Machine-learning estimates, not calculations

compound  space group  case  theory  migration barrier [eV]
ZnSe  F-43m  Ti migration by the vacancy mechanism, zinc-blende, on Zn's site, paired with a vacancy of Zn, charge 0  estimated r²SCAN  1.52